Surrogate-model predictions

With ML-predicted hybrid DFT (HSE06), we obtain for a Re–Be defect pair (ReGa–BeGa) in cubic gallium monoarsenide (remark: shallow levels aren't counted) a transition level below conduction band (+1/0) of 0.88 eV.
Calculations on a N–C defect pair (NO–CZr) in monoclinic zirconium(IV) oxide with estimated hybrid DFT (HSE06) (remark: shallow levels aren't counted) yield a transition level below conduction band (+5/+4) of 4.25 eV.
Calculations on a Na–C defect pair (Naᵢ–C_{O}) in HfO₂ (hafnium(IV) oxide) (space group Pca2₁, No. 29) with ML-predicted hybrid DFT (HSE06) (remark: shallow levels aren't counted) yield a transition level below conduction band (+5/+3) of 3.35 eV.
With surrogate hybrid DFT (HSE06), we obtain for a Li–Cu defect pair (Liᵢ–Cuᵢ) in hexagonal boron nitride (remark: shallow levels aren't counted) a transition level below conduction band (+1/0) of 2.67 eV.
Calculations on a Na–C defect pair (NaBe–CO) in wurtzite beryllium monoxide with ML-hybrid DFT (HSE06) (remark: shallow levels aren't counted) yield a transition level below conduction band (+2/+1) of 7.3 eV.
With estimated hybrid DFT (HSE06), we obtain for a Zn–S defect pair (ZnO–SO) in InGaZnO₄ (indium gallium zinc oxide) (space group P2/m, No. 10) (atomically ordered alloy) (remark: shallow levels aren't counted) a transition level below conduction band (0/-1) of 0.25 eV.